A machine-learned model estimated all of the following values to approximate the stated functional; they are not calculations or measurements. Some random noise has been added.

In ML-predicted r2SCAN, the interface segregation energy (referenced to the dopant inside the semiconductor, negative if the best interface site attracts it) associated with the Na interstitial at the interface that Si(111) forms with NbCr2 (remark: an idealized interface) is -1.75 eV.
Question: For an interface between LaGe and Si(100) containing interstitial Pt (remark: an idealized interface), what is the dopant segregation energy in ML-predicted r2SCAN? Answer: about -2.3 eV.
For S on the Ge sublattice at an interface site in the Zn (hcp)/Ge(100) stack (remark: an idealized interface), we find the ML-predicted r2SCAN best-site segregation energy to be -2.76 eV.
In the case of the Bi_Ge substitutional defect at the junction of Ni2Ge and Ge(100) (remark: an idealized interface), the dopant segregation energy (positive if the dopant prefers the semiconductor interior to every interface site) from ML-predicted r2SCAN is -1.4 eV.
Applied to interstitial Mn at the Sr (fcc)/Ge(111) interface (remark: an idealized interface), ML-predicted r2SCAN gives the interfacial segregation energy as -1.8 eV.
According to ML-predicted r2SCAN, the bulk-to-interface transfer energy (dopant energy at the best interface site minus that in the semiconductor) for the Sn-on-Si substitution located at the SiGe(110)/Mn5Ge3 boundary (remark: an idealized interface) equals 0.0 eV.
The table lists the ML-predicted r2SCAN bulk-to-interface transfer energy (dopant energy at the best interface site minus that in the semiconductor) for an extra Cu atom between lattice sites at the Ge(100) face beneath a layer of YPb3 (remark: an idealized interface) as about -1.36 eV.
When the ErS/Si(111) heterointerface hosting Ga on a host lattice site (remark: an idealized interface) is treated with ML-predicted r2SCAN, the segregation energy per atom (most stable interface position minus a position inside the semiconductor) is -0.3 eV.
[ML-predicted r2SCAN] The interfacial segregation energy (energy at the preferred interface site, taking the semiconductor interior as zero) for W at an interstitial site where TaNi2 (relaxed from COD 1522278) meets Ge(111) (remark: an idealized interface) is -3.7 eV.
Note that the ML-predicted r2SCAN bulk-to-interface transfer energy (dopant energy at the best interface site minus that in the semiconductor) for an interstitial Cr atom at an interface site in the Mo3Ge/Si(100) stack (remark: an idealized interface) is -3.0 eV.
Applied to interstitial Al where La meets Si(111) (remark: an idealized interface), ML-predicted r2SCAN gives the interface segregation energy as -3.5 eV.
Within ML-predicted r2SCAN, the solute segregation energy (energy with the dopant at its preferred interface site less that with it in the semiconductor) for the Li interstitial placed at the amorphous Zr0.9Al0.1O1.95-on-Si(100) interface (remark: an idealized interface; a learned potential made the glass) comes to -1.4 eV.
